# Output of a DFT surrogate for materials that may not exist (not calculations)

Calculations on CaTa6C3O6 (#12) with ML-r2SCAN yield an interband imaginary permittivity ε″ at 3 eV of 5.28.